Machine-learning estimates, not calculations

formula & theory & remark & work of separation [J m⁻²] \\
\hline
R3m KNO3(11-20) on R-3m NaRhO2(10-14) & surrogate r2SCAN+rVV10 & - & 0.8 \\
Pnma ZrGe(001) on Pnma ZrPtGe(001) & surrogate r2SCAN+rVV10 & - & 2.9 \\
Fd-3m Ti2C(110) on P6/mmm NbB2(10-11) & surrogate r2SCAN+rVV10 & - & 4.1 \\
Ba₂CaWO₆ (112) on top of AgBr (100) & surrogate r2SCAN+rVV10 & - & 0.8 \\
P4/mmm Ba2Nb5O9(001) on Fm-3m LaSe(100) & surrogate r2SCAN+rVV10 & - & 2.4 \\
KF (100) on top of SrTa₂O₆ (001) & surrogate r2SCAN+rVV10 & - & 0.8 \\
Pnma IrGe(011) on Fdd2 Sr3P4(010) & surrogate r2SCAN+rVV10 & this method failed a lab check: work of separation & 1.4 \\
I-4 Ni3P(110) on R-3m Bi(01-12) & surrogate r2SCAN+rVV10 & - & 1.5 \\